Within ML-r2SCAN+rVV10 with HSE06 band edges, ML BiOBr supported on Bi(0001) (remark: this method failed a lab check) is found to have an n-type SBH of -0.3 eV.
Within ML-r2SCAN+rVV10 with HSE06 band edges, ML BiOI supported on Ir(100) (remark: this method failed a lab check) is found to have an n-type SBH of -0.3 eV.
Within ML-r2SCAN+rVV10 with HSE06 band edges, monolayer MoSSe (S side down) on TiSe2 (remark: this method failed a lab check) is found to have an n-type SBH of 1.0 eV.
ML α-In$_{2}$Se$_{3}$ (tetrahedral In down) supported on VSe$_{2}$ was studied in ML-r2SCAN+rVV10 with HSE06 band edges (remark: this method failed a lab check), where its n-type SBH equals 1.1 eV.
Within ML-r2SCAN+rVV10 with HSE06 band edges, ML MoSSe (Se side down) supported on Sb(01-12) (remark: this method failed a lab check) is found to have an n-type SBH of 0.7 eV.
Within ML-r2SCAN+rVV10 with HSE06 band edges, monolayer GeS on NiTe2 (remark: this method failed a lab check) is found to have an n-type SBH of 1.4 eV.
Within ML-r2SCAN+rVV10 with HSE06 band edges, monolayer ZrS2 on ZrSiTe (remark: this method failed a lab check) is found to have an n-type SBH of 0.3 eV.
ML MoSe$_{2}$ supported on TiSe$_{2}$ was studied in ML-r2SCAN+rVV10 with HSE06 band edges (remark: this method failed a lab check), where its n-type SBH equals 1.5 eV.